Output of a DFT surrogate for materials that may not exist:

Formula; Space group; Case; Functional; Work function [eV]
Mn3FeAl4; P4/mmm; (100) surface; ML-r2SCAN; 4.16
Li1 Ni4(0001) surface; R-3m; -; ML-r2SCAN+rVV10; 3.59